# Properties predicted by machine learning for materials that may not exist

With ML-r2SCAN+rVV10, we obtain for RuMg<sub>2</sub>Ge (Fm-3m) a ΔE<sub>f</sub> of 0.0 eV/atom.